## LiMgTiSbO$_6$ (space group R3, rhombohedral)
ML-r2SCAN+U results
bulk modulus: 142 GPa

## Na2CaPbCl6 (space group R3)
ML-r2SCAN+U+rVV10 results
hole mass: 5 m_e